Machine-learning estimates, not calculations

crystal; space group; case; method; remark; result
wurtzite AlN; P63mc; gallium replacing an aluminum atom paired with rhenium substituting for aluminum; ML-predicted HSE06; shallow levels aren't counted; E(0/-1) − E_VBM 4.56 eV
c-Si; -; Au on the Si site next to an Au atom occupying a Si site; ML-estimated HSE06; shallow levels aren't counted; 0/-1 charge-state transition energy above the VBM 0.67 eV
quartz (SiO2); P3221; Sc on Si's site next to a vacancy of O; ML-predicted HSE06; shallow levels aren't counted; +1/-1 ionization level above the VBM 4.2 eV
4H-SiC; -; As_Si-Sb_Si complex; estimated HSE06; shallow levels aren't counted; +2/0 thermodynamic level (from VBM) 2.94 eV
zircon-type ZrSiO4; -; C_Si-Hf_Si complex; estimated HSE06; shallow levels aren't counted; ε(+2/+1) above the valence band maximum 0.02 eV
monoclinic HfO2; -; complex of Fe in place of one Hf atom and Te in place of one O atom; ML-estimated HSE06; shallow levels aren't counted; energy of the +1/-1 transition above the valence band top 2.37 eV
wurtzite ZnO; -; Si at a site normally held by Zn and an extra N atom between lattice sites on neighbouring sites; ML-HSE06; shallow levels aren't counted; thermodynamic charge transition level (+2/+1) from the valence band 0.41 eV
cubic ZnS; -; K on Zn's site next to interstitial Mn; ML-estimated HSE06; shallow levels aren't counted; thermodynamic +2/+1 level above the valence band 0.69 eV
rock-salt MgO; -; one I atom in place of a host O atom adjacent to the Sc_Mg substitutional defect; estimated HSE06; shallow levels aren't counted; 0/-2 level, VBM-referenced 6.52 eV
InGaZnO4; P2/m; Ti occupying one Zn site as a nearest neighbour of substitutional Be on the Ga site, an ordered alloy; ML-predicted HSE06; shallow levels aren't counted; (+2/+1) level measured from the valence band maximum 0.06 eV
fluorite CaF2; -; C on the F site next to an O atom occupying a F site; estimated HSE06; shallow levels aren't counted; thermodynamic charge transition level (+1/0) from the valence band 5.05 eV
wurtzite BeO; -; Cu on Be's site next to W on Be's site; estimated HSE06; shallow levels aren't counted; energy of the 0/-1 transition above the valence band top 6.45 eV
C; Fd-3m; Cl_i defect adjacent to the B-on-C substitution; estimated HSE06; shallow levels aren't counted; E(+1/0) − E_VBM 0.03 eV
bulk 2H-WS2; -; Cl replacing a S atom next to Si replacing a S atom; ML-predicted HSE06; shallow levels aren't counted; E(+1/0) − E_VBM 0.22 eV
HfZrO4; Pc; single Hf vacancy directly beside O at an interstitial site, an ordered alloy; ML-HSE06; shallow levels aren't counted; energy of the +2/0 transition above the valence band top 1.05 eV
θ-Al2O3; -; Sb_Al-V_Al pair; surrogate HSE06; shallow levels aren't counted; +1/0 level relative to the VBM 0.94 eV
cassiterite (SnO2); -; C on O's site next to Nb on Sn's site; estimated HSE06; shallow levels aren't counted; (+5/+3) level measured from the valence band maximum 1.23 eV
β-Si3N4; -; C on N's site next to interstitial Cr; ML-estimated HSE06; shallow levels aren't counted; ε(+1/0) above the valence band maximum 2.59 eV
germanium; -; 1NN complex of an interstitial Fe atom with C substituting for Ge; estimated HSE06; shallow levels aren't counted; transition level above valence band (+1/0) 0.47 eV
2H-WSe2; P63/mmc; nearest-neighbour configuration of C occupying one W site and the Fe-on-W substitution; ML-HSE06; shallow levels aren't counted; location of ε(-1/-2) above the valence band edge 1.13 eV
anatase TiO2; -; Te_O-Co_i pair; ML-predicted HSE06; shallow levels aren't counted; +2/+1 level, VBM-referenced 2.77 eV
wurtzite GaN; P63mc; F_N-Ga_i complex; ML-estimated HSE06; shallow levels aren't counted; transition level above valence band (+5/+3) 0.61 eV
hexagonal La2O3; -; Ag_La-Y_La complex; ML-HSE06; shallow levels aren't counted; +1/0 thermodynamic level (from VBM) 0.66 eV
zinc-blende GaAs; -; one K atom in an interstitial position and the Ga vacancy side by side; ML-predicted HSE06; shallow levels aren't counted; transition level above valence band (0/-1) 0.13 eV